Estimates from a network trained on simulations (not simulated directly):

ML-r²SCAN gives NiCuAu2 [P4/mmm] a maximum ρλ over the transport axes of 11.6 ×10⁻¹⁶ Ω m². ML-r²SCAN gives Sr3Mg16Zn11Ag8 [Pnma] a plasmonic figure of merit −ε′/ε″ at 633 nm of 1.17. ML-r²SCAN gives Zr2AlIn2Ag [Pmm2] an imaginary part of the dielectric constant due to interband transitions at 0.75 eV of 31.1. ML-r²SCAN gives NiAu2Zn [Fm-3m] an imaginary part of the dielectric constant due to interband transitions at 0.75 eV of 21.8. ML-r2SCAN shifted to the HSE06 gap + spin-orbit coupling predicts that Pb2IBrCl2 [P4mm] has a long-wavelength index of refraction of 2.43. ML-r2SCAN shifted to the HSE06 gap predicts that NaYO2 [R-3m] has a long-wavelength index of refraction of 1.80. ML-r²SCAN gives RuTaGaO6 [Pm] (at 300 K) a phononic part of the thermal conductivity of 10.5 W m⁻¹ K⁻¹. ML-r2SCAN+rVV10 gives CaGa2Se4 [C2/m] (at 300 K) a frequency ω at which the normalized cumulative κL reaches 90% of 107 cm^-1.